Estimates, from a fitted model

For each compound: ML-estimated elastic stiffness constant C33 [GPa]; ML-estimated Debye temperature [kelvin]; ML-estimated atomic volume [Å^3]; ML-estimated formation energy [eV/atom]; ML-estimated melting point [kelvin]
Mn2Tl3AsS5 = 55 171 24.5 -0.56 900
AuSi2 = 210 321 17.73 -0.03 1100
LiMoSe4Y = 79 229 22.7 -1.3 1300
SmNi2O2C = 260 391 11.86 -1.5 1600
HfSi0.92Ge0.08O4 = 490 606 10.70 -3.5 2100
P4/mmm CeScIn5 = 110 208 24.5 -0.52 1400
CsYF4 = 80 259 18.49 -4.0 1200
Mg0.044Hf0.044Al0.8208In0.0912N = 320 742 11.19 -1.5 2300
NiAs0.94Bi0.06 = 230 327 14.50 -0.34 1200
Bi0.95S0.05 = 47 119 33.6 0.00 560
MgPt2 = 270 268 15.86 -0.60 1800
RbZnBr3 = 27 132 32.6 -1.6 650
Nd(HS)3 = 59 282 16.23 -1.0 790
NbH6Ag = 90 304 8.67 0.10 590
Nd2NbInO7 = 260 438 13.44 -3.1 2100
YNi2Pt2C = 310 294 13.96 -0.54 1700
Sr0.9Sn0.1ClF = 69 295 19.89 -3.4 1200
CdN2 = 180 290 15.10 0.29 930
Zr0.94La0.06 = 130 245 24.1 -0.05 1700
Y3TiC5 = 290 486 14.11 -0.53 2300
TmSI = 34 166 31.9 -2.0 1700
SnB2Mo5 = 370 431 13.43 -0.26 2200
SrSn2 = 52 210 32.0 -0.53 1100
Sr3CuIF7 = 80 294 17.00 -3.3 1300